Ag5Ga2B3O10 (R-3m)
functional: ML-r2SCAN
shear modulus G: 37.4 GPa